A fitted model's guesses (not simulated directly)

We ran ML-DFT (r2SCAN) on orthorhombic Rh<sub>4</sub>Be<sub>3</sub>Al intermetallic (space group Imm2, orthorhombic) and found that its V/N is 11 A^3/atom.

When rhombohedral Nd<sub>2</sub>GeTl (space group R3m, rhombohedral) is calculated with ML-r2SCAN+rVV10, the V/N is 28 A^3/atom.